Properties predicted by machine learning for real and hypothetical materials:

compound, theory, remark, density ρ [g/cc]
glassy Na₀.₇₄Mg₀.₁₇Zr₀.₀₉O₀.₇₂, ML-r2SCAN+rVV10, a learned potential made the glass, 3.06